Formula & Space group & Case & Theory & Remark & Result \\
\hline
Fe5Pt4Ge & P4/m & - & ML-r2SCAN & - & enthalpy of formation -0.27 eV atom⁻¹ \\
LaIn$_{0.75}$Al$_{0.25}$O$_3$/BaTiO$_3$ heterostructure (substrate: CaHfO$_3$(001)) & - & - & an ML model of a dielectric-dependent hybrid with spin–orbit coupling & this method failed a lab check & barrier height for holes going from LaAl$_{0.25}$In$_{0.75}$O$_3$ to BaTiO$_3$ -0.06 eV \\
BiHoS$_3$ & R3c, no. 161 & interstitial Ho (Ho$_{i}$) diffusion, ion charge: 3, path: the easiest & ML-HSE06 on a learned potential's paths & - & activation energy for migration 1.79 eV \\
Tm$_2$InSi$_2$PO$_{11}$ & P$\bar{1}$, no. 2 & - & ML-r2SCAN & - & optical dielectric constant 3.24 \\
NaCuMgTe$_2$ & P3m1, no. 156 & - & ML-r2SCAN & - & enthalpy of formation -0.76 eV atom⁻¹ \\
Cs$_6$OTe$_2$ & P$\bar{3}$m1, no. 164 & - & ML-r2SCAN+rVV10 & - & electron effective mass 0.34 mₑ \\
a-Ge$_{22}$As$_{25}$S$_{53}$ (at.%) & - & - & an ML model of a learned potential & - & ρ$_{mass}$ 3.08 g/cm3 \\
CeNiPb & F-43m & - & ML-r2SCAN & - & modulus of elasticity in shear 40.1 GPa \\
In4As2Se3 & C2 & - & ML-r2SCAN+rVV10 & without LO-TO splitting & maximum zone-center phonon frequency (no LO-TO splitting) 241 1/cm \\
tetragonal CuAlTe$_2$(110) covered by trigonal SrMg$_2$As$_2$(0001) & - & - & ML-r2SCAN+rVV10 with HSE06 band edges & - & barrier height for holes going from SrMg$_2$As$_2$ to CuAlTe$_2$ -0.14 eV \\
BaMg$_2$Ge$_2$O$_7$ & C2/c, no. 15 & - & ML-r2SCAN & - & B$_0$ 70 GPa \\
Ba$_6$Th$_4$Te$_5$P$_2$N$_4$ & R$\bar{3}$c, no. 167 & - & ML-HSE06 & - & estimated band-gap energy 1.57 eV \\